{"formula": "ordered Mg0.5Zn0.5CN2", "sg": "I-42d", "xc": "ML-HSE06", "predicted band gap [eV]": 4.94}